# ML estimates

Crystal	Space group	Case	Functional	Remark	Result
Y<sub>3</sub>W<sub>5</sub> (321)	I4/mcm, #140	-	ML-LDA	-	work function φ 3.49 eV
vanadium metal	Im-3m, #229	Ta at infinite dilution	ML-r2SCAN	-	heat of solution ΔH<sub>sol</sub> from the pure element 0.11 eV
a-SiO<sub>2</sub>/ScO_x/a-HfO<sub>2</sub>	-	-	ML-r2SCAN	a learned potential made the glass; this method failed a lab check; the HfO2 is largely crystalline	V<sub>t</sub> shift -0.118 V
a-Ba<sub>39</sub>Se<sub>33</sub>S<sub>28</sub>	-	-	ML-r2SCAN+rVV10	a learned potential made the glass	density 4.77 g/cc